Machine-learning estimates, not calculations

surrogate r²SCAN+rVV10 run on As2Se3 (010)/SrMg2Bi2 (0001) stack finished: interfacial work of separation = 0.49 J/m²
surrogate r²SCAN+rVV10 run on ZrC (100)/MgAu (100) stack finished: interfacial work of separation = 2.81 J/m²
surrogate r²SCAN+rVV10 run on Cu2HgSiSe4 (110)/Rb2O (100) stack finished: interfacial work of separation = 0.68 J/m²
surrogate r²SCAN+rVV10 run on HoAs (100)/Sc3InN (100) stack finished: interfacial work of separation = 1.61 J/m²